# Machine-learning estimates for known or invented materials

With ML-DFT (r2SCAN), we obtain for Mg3AgPd12 (P4/mmm, #123) an avg. Im ε_inter for λ from 800 to 2500 nm of 36.6.